Rough figures, taken from calculations and perturbed at random

## 4H-SiC in P6<sub>3</sub>mc, N<sub>i</sub>–Cl<sub>C</sub> complex
approximate HSE06 results
remark: N_i can rearrange into a lower defect
complex binding energy ((Cl<sub>C</sub>–N<sub>i</sub>) (q = 0) formed from Cl<sub>C</sub> (q = +1) + N<sub>i</sub> (q = -1), positive if bound): 2.47 eV

## rutile SnO<sub>2</sub>, Nb<sub>Sn</sub>–In<sub>Sn</sub> complex
approximate HSE06 results
complex binding energy ((In<sub>Sn</sub>–Nb<sub>Sn</sub>) (q = +1) formed from In<sub>Sn</sub> (q = 0) + Nb<sub>Sn</sub> (q = +1), positive if bound): 0.47 eV

## monoclinic ZrO<sub>2</sub> in P2<sub>1</sub>/c, Sr<sub>Zr</sub>–Sr<sub>Zr</sub> complex
approximate HSE06 results
remark: the host may rearrange around Sr_Zr–Sr_Zr(-2); the host may rearrange around Sr_Zr(0)
complex binding energy ((Sr<sub>Zr</sub>–Sr<sub>Zr</sub>) (q = -2) formed from Sr<sub>Zr</sub> (q = -2) + Sr<sub>Zr</sub> (q = 0), positive if bound): 1.6 eV

## cubic Y2O3 in Ia-3, vacancy of O next to a vacancy of O
approximate HSE06 results
complex binding energy ((V<sub>O</sub>–V<sub>O</sub>) (q = +3) formed from V<sub>O</sub> (q = +1) + V<sub>O</sub> (q = +2), positive if bound): -0.42 eV

## fluorite CaF<sub>2</sub>, O<sub>F</sub>–O<sub>F</sub> complex
approximate HSE06 results
complex binding energy ((O<sub>F</sub>–O<sub>F</sub>) (q = 0) formed from O<sub>F</sub> (q = 0) + O<sub>F</sub> (q = 0), positive if bound): 1.69 eV

## α-quartz SiO2 in P3221, Ge on Si's site next to Sn on Si's site
approximate HSE06 results
complex binding energy ((Ge<sub>Si</sub>–Sn<sub>Si</sub>) (q = 0) formed from Ge<sub>Si</sub> (q = 0) + Sn<sub>Si</sub> (q = 0), positive if bound): -0.19 eV

## beta-Ga<sub>2</sub>O<sub>3</sub>, H<sub>i</sub>–Cl<sub>O</sub> complex
approximate HSE06 results
complex binding energy (Fermi level at the conduction band minimum, positive if bound): -0.29 eV

## HfZrO4 in Pc, Ga on Hf's site next to Ti on Hf's site, an ordered alloy
approximate HSE06 results
complex binding energy (neutral defects, positive if bound): 0.8 eV

## alpha-GaN, Sc<sub>Ga</sub>–Ge<sub>Ga</sub> complex
approximate HSE06 results
complex binding energy (Fermi level at the conduction band minimum, positive if bound): 0.42 eV

## alpha-quartz GeO2 in P3121, Si on Ge's site next to a vacancy of Ge
approximate HSE06 results
remark: the host may rearrange around Si_Ge–v_Ge(-2); Si_Ge–v_Ge can rearrange into a lower defect; v_Ge can rearrange into a lower defect
complex binding energy ((Si<sub>Ge</sub>–V<sub>Ge</sub>) (q = -2) formed from Si<sub>Ge</sub> (q = 0) + V<sub>Ge</sub> (q = -2), positive if bound): 0.1 eV

## wurtzite AlN in P63mc, Zr on Al's site next to a vacancy of N
approximate HSE06 results
complex binding energy ((Zr<sub>Al</sub>–V<sub>N</sub>) (q = -1) formed from Zr<sub>Al</sub> (q = 0) + V<sub>N</sub> (q = -1), positive if bound): 3.24 eV

## hexagonal La<sub>2</sub>O<sub>3</sub> in P-3m1, Hf<sub>La</sub>–F<sub>O</sub> complex
approximate HSE06 results
complex binding energy ((F<sub>O</sub>–Hf<sub>La</sub>) (q = -2) formed from F<sub>O</sub> (q = -1) + Hf<sub>La</sub> (q = -1), positive if bound): 0.37 eV